Recall that the ML-estimated thermal conductivity of Ca3 Cl2 F12 is 0.0057 W/(cm K).
One useful number: As1 Pb1 has an ML-estimated thermal conductivity of 8.5 W/(m K).
We note that Ga2Fe has an ML-estimated thermal conductivity of 1.25 W/(m K).
We take the ML-estimated total thermal conductivity of Al2 Ge3 O12 Sr3 to be 2.7 W m⁻¹ K⁻¹.
Among its properties, Cu4P2S9 has an ML-estimated coefficient of thermal conductivity of 4.82 W m⁻¹ K⁻¹.
Specification: ML-estimated thermal conductivity k of As2 Fe1 Ti6, 14.0 W/(m K)